Learned estimates of DFT results for possibly hypothetical materials (not calculations)

When SiS2(010) on top of PtS(101) is calculated with ML-r2SCAN+rVV10 with HSE06 band edges, the valence band step from PtS to SiS2 is -1.69 eV.
We ran ML-r2SCAN+rVV10 with HSE06 band edges on P4/nmm LaSF(001) on R-3 NiTiO3(0001) and found that its valence band step from NiTiO3 to LaSF is 0.06 eV.
When CuGaTe2(110) on top of KBr(100) is calculated with ML-r2SCAN+rVV10 with HSE06 band edges, the valence band step from KBr to CuGaTe2 is 2.42 eV.
When monoclinic HfO2(11-1) on top of AlInP2(001) [zincblende (100)], coincidence cell 3 is calculated with ML-r2SCAN+rVV10 with HSE06 band edges, the valence band step from AlInP2 to HfO2 is -3.06 eV.
We ran ML-r2SCAN+rVV10 with HSE06 band edges on Ba2NF(0001) on top of Si(100), coincidence cell 4 and found that its valence band step from Si to Ba2NF is -0.05 eV.
When InSe(0001) (P6_3/mmc) on top of CaMg2Bi2(10-11) is calculated with ML-r2SCAN+rVV10 with HSE06 band edges, the valence band step from CaMg2Bi2 to InSe is -2.00 eV.
We ran ML-r2SCAN+rVV10 with HSE06 band edges on Gd2O3(110) on top of Zn2SnO4(100) [spinel (110)] (remark: 4f levels left out) and found that its valence band step from Zn2SnO4 to Gd2O3 is -0.39 eV.
When CaHCl(001) on top of YNiBi(110) is calculated with ML-r2SCAN+rVV10 with HSE06 band edges, the valence band step from YNiBi to CaHCl is -4.18 eV.
We ran ML-r2SCAN+rVV10 with HSE06 band edges on Ba3Nb2O8(0001) on top of Cu2O(110) and found that its valence band step from Cu2O to Ba3Nb2O8 is -2.92 eV.
We ran ML-r2SCAN+rVV10 with HSE06 band edges on F-43m ZnTe(110) on I-42m Ag2ZnSnS4(110) and found that its valence band step from Ag2ZnSnS4 to ZnTe is 0.66 eV.
We ran ML-r2SCAN+rVV10 with HSE06 band edges on Ag2SiO3(011) on top of Ag3PS4(100) and found that its valence band step from Ag3PS4 to Ag2SiO3 is -0.23 eV.
When Pmn21 Ag3PS4(100) on R-3m GaGeTe(0001) is calculated with ML-r2SCAN+rVV10 with HSE06 band edges, the valence band step from GaGeTe to Ag3PS4 is -0.95 eV.
We ran ML-r2SCAN+rVV10 with HSE06 band edges on BaCu4S3(010) on top of AlF3(01-12) and found that its valence band step from AlF3 to BaCu4S3 is 7.04 eV.
When ferroelectric orthorhombic HfO2(110) on top of Mg2NF(001) is calculated with ML-r2SCAN+rVV10 with HSE06 band edges, the valence band step from Mg2NF to HfO2 is -1.99 eV.
When I-42d CuAlS2(101) on P63mc ZnO(0001)A is calculated with ML-r2SCAN+rVV10 with HSE06 band edges, the valence band step from ZnO to CuAlS2 is 1.47 eV.
We ran ML-r2SCAN+rVV10 with HSE06 band edges on F-43m InP(100) on Pca21 ZrO2(100) and found that its valence band step from ZrO2 to InP is 3.42 eV.
When Sb2S3(100) on top of TeO2(101) is calculated with ML-r2SCAN+rVV10 with HSE06 band edges, the valence band step from TeO2 to Sb2S3 is 1.35 eV.
When R-3 BaSnF6(01-12) on I41/amd CaCrO4(110) is calculated with ML-r2SCAN+rVV10 with HSE06 band edges, the valence band step from CaCrO4 to BaSnF6 is -2.36 eV.
When WS2(0001) on top of AgGaTe2(101) is calculated with ML-r2SCAN+rVV10 with HSE06 band edges, the valence band step from AgGaTe2 to WS2 is -0.33 eV.
We ran ML-r2SCAN+rVV10 with HSE06 band edges on MgO(100) on top of rhombohedral LaAlO3(11-20) and found that its valence band step from LaAlO3 to MgO is 0.97 eV.
When C2/m MgV2O6(001) on C2/m MgMoO4(110) is calculated with ML-r2SCAN+rVV10 with HSE06 band edges, the valence band step from MgMoO4 to MgV2O6 is 0.22 eV.
We ran ML-r2SCAN+rVV10 with HSE06 band edges on BaSnO3(100) on top of FeP2(101) and found that its valence band step from FeP2 to BaSnO3 is -2.12 eV.
When SrGd2O4(100) on top of CuInS2(101) is calculated with ML-r2SCAN+rVV10 with HSE06 band edges (remark: 4f levels left out), the valence band step from CuInS2 to SrGd2O4 is -0.96 eV.
We ran ML-r2SCAN+rVV10 with HSE06 band edges on KF(100) on top of TaBO4(100) and found that its valence band step from TaBO4 to KF is -1.48 eV.